A fitted model's guesses for possibly hypothetical materials (not calculations):

When PtTe on Si (110), with interfacial As is calculated with ML-r2SCAN, the interfacial energy γ is 0.13 J/m^2.
When Hf2Ta4In2N (space group I4/mmm) is calculated with ML-r2SCAN, the plasma frequency is 3.52 eV.
When a Nb_Ag center in Ag₃NbS₄ (space group P4̄3m, No. 215) is calculated with ML-DD-RSH-CAM (remark: further charges may be stable), the acceptor ionization energy (-1/0) is 2.78 eV.
When largely disordered Mo3Ir on amorphous Al2O3 with 7 O/nm² between them is calculated with ML-r2SCAN (remark: a learned potential made the glass), the work of separation with slabs frozen at the interface geometry is 1.99 J/m^2.
When Se migration by the interstitial mechanism in TlCuPTeSe2 (space group P21/c) (path: the easiest) is calculated with ML-HSE06 on a learned potential's paths, the activation energy for migration is 0.48 eV.
We ran ML-HSE06 on the (021) facet of Li₃Sc₂TiS₆ (space group C2/m, No. 12) (from the bulk band edges) and found that its E_vac − E_VBM is 5.14 eV.
When Sc on Ge (111) is calculated with ML-r2SCAN, the interfacial energy γ is -3.30 J/m^2.
We ran ML-r²SCAN+rVV10 on the CrI₃ homobilayer (remark: this method failed a lab check) and found that its interfacial work of separation is 0.212 J/m^2.
We ran ML-HSE06 with spin–orbit coupling on Si0.09375Ge0.90625/Si0.59375Ge0.40625 on GaAs(001) (remark: this method failed a lab check) and found that its Ec(Si₀.₅₉₃₇₅Ge₀.₄₀₆₂₅) - Ec(Si₀.₀₉₃₇₅Ge₀.₉₀₆₂₅) is -0.38 eV.
We ran ML-r²SCAN+rVV10 with HSE06 band edges on a CsAgO (110) [I4/m]/BAs (110) [F4̄3m] junction and found that its Ev(CsAgO) - Ev(BAs) is 0.01 eV.
When an Al_Si center in GaGe₂Si₄As (space group Pmm2, No. 25) is calculated with ML-r²SCAN+rVV10 with HSE06 band edges (remark: further charges may be stable), the acceptor ionization energy (-1/0) is 0.02 eV.
When AgMg (110) on YTaO₄ (1̄11) (M′-fergusonite structure) is calculated with ML-r²SCAN+rVV10 with HSE06 band edges, the electron injection barrier is 1.13 eV.